BaBeZnCrH8 in P4212 by ML-r2SCAN -> effective mass of electrons 1.57 m_e
C32H20Co2N2O8 in C2/m by ML-r2SCAN+rVV10 -> effective mass of electrons 5.7 m_e
Bi$_{2}$ZnPdSe$_{6}$ in No. 146 by ML-r2SCAN -> effective mass of electrons 0.51 m_e
Ba$_{4}$Mn$_{4}$(P$_{2}$NO$_{6}$)(P$_{2}$O$_{7}$)$_{3}$ in No. 1 by ML-r2SCAN+U -> effective mass of electrons 6.3 m_e
Y$_{2}$Cl$_{3}$ in No. 12 by ML-r2SCAN+rVV10 -> effective mass of electrons 1.87 m_e
Y$_{3}$AlSSe$_{7}$ in No. 173 by ML-r2SCAN+rVV10 -> effective mass of electrons 1.15 m_e
Ga$_{5}$O$_{6}$N in No. 12 by ML-r2SCAN+rVV10 -> effective mass of electrons 0.260 m_e
KCa$_{3}$MgInO$_{6}$ in No. 1, carriers: electrons by ML-HSE06 with spin-orbit coupling where it matters, over all directions -> effective mass of electrons 0.44 m_e